ML-r2SCAN with HSE06 band edges gives MgAg on Si(110) (remark: this method failed a lab check) an n-type barrier height of 0.58 eV.

ML-r2SCAN+rVV10 with HSE06 band edges predicts that the Ti(10$\bar{1}$1)/1L-BiOCl contact (remark: this method failed a lab check) has an n-type barrier height of 0.50 eV.